Output of a DFT surrogate for possibly hypothetical materials (not simulated directly).

We ran ML-r2SCAN on RbSbO3 (space group Pn-3) and found that its bulk modulus (K) is 90 GPa.
When Cs6K2Fe2O7 (space group P21) is calculated with ML-r2SCAN+rVV10, the crystallographic density Dx is 4.73 g cm⁻³.
When rhombohedral Ba2BiSbO6(0001) with an orthorhombic BaSiO3(001) overlayer is calculated with ML-r2SCAN+rVV10, the closest atomic contact across the interface is 2.47 Å.
We ran ML-r2SCAN on CaRuAl11 (space group C2/m) and found that its imaginary part of the interband dielectric function at 0.5 eV is 121.
When Zn3FeInO6 (space group R3m) (T/K = 300) is calculated with ML-r2SCAN+U+rVV10, the Wigner coherence term as a percentage of total κL is 1.4.
We ran ML-r2SCAN+rVV10 on AgCuAl2Te2Se2 (space group C2) (T/K = 300) and found that its κ-weighted median phonon relaxation time is 28.4 ps.
We ran ML-r2SCAN on CuSi2O5 (space group C2/c) and found that its bulk modulus (K) is 60 GPa.
When the neutral tellurium vacancy in Ba3Ge2In2Te (space group P21/m) is calculated with ML-r2SCAN+rVV10, the vacancy-induced change in total magnetic moment is 0.003 μB.
We ran ML-r2SCAN+rVV10 on glassy SiO2-B2O3-Al2O3-CaO (molar ratio 70.2:12.5:6.5:10.7) (remark: a learned potential made the glass) and found that its average bond distance is 1.704 Å.
We ran ML-r2SCAN on La2IrPd3Al2 (space group P3m1) and found that its electronic DOS g(EF) is 0.464 per eV per atom.
We ran ML-r2SCAN with HSE06's shift on glassy SiO2-GeO2-Na2O (molar ratio 52.7:37.4:9.9) (remark: a learned potential made the glass; this method failed a lab check) and found that its n at 633 nm is 1.546.